Approximate values: calculated results with some random noise added.

Going by approximate PBE0, the binding energy E_b for (Ba_Hf–W_Hf)^{•} from Ba_Hf′ + W_Hf^{••} (energy cost of separating the pair) for a Ba–W defect pair (Ba_Hf–W_Hf) in monoclinic HfO2 (P21/c) should be 0.69 eV.
The binding energy E_b for (P_Si–Si_i)^{•} from P_Si^{•} + Si_i^{×} (energy cost of separating the pair) that approximate r²SCAN assigns to a P–Si defect pair (P_Si–Si_i) in Si (remark: P_Si–Si_i(+1) has rearranged away from the named sites) is about 0.60 eV.
Checked the approximate HSE binding energy E_b for Fermi energy at the valence band edge (energy cost of separating the pair) for an Al–Fe defect pair (Al_Ga–Fe_Ga) in GaN and got about 0.6 eV.
Approximate HSE predicts the binding energy E_b for (V_Zn–V_Zn)′′′ from V_Zn′′ + V_Zn′ (energy cost of separating the pair) for a zinc divacancy (V_Zn–V_Zn) in ZnO to be about 0.24 eV.
Approximate HSE predicts the binding energy E_b for Fermi energy at the conduction band edge (energy cost of separating the pair) for a B–H defect pair (B_Si–H_i) in 4H-SiC (P63mc) to be -0.22 eV.
The approximate r²SCAN number for the binding energy E_b for (Cl_C–V_C)^{••} from Cl_C^{••} + V_C^{×} (energy cost of separating the pair) of a Cl–vacancy defect pair (Cl_C–V_C) in 4H-SiC (P63mc) is about 1.69 eV.
Property: binding energy E_b for (C_O–C_O)^{••••••••} from C_O^{••••} + C_O^{••••} (energy cost of separating the pair); system: a C–C defect pair (C_O–C_O) in corundum (Al2O3) (remark: C_O–C_O(+8) may not be converged; the host may rearrange around C_O–C_O(+8); C_O(+4) may not be converged; a level of C_O–C_O may be missing); approximate r²SCAN value: -2.5 eV.
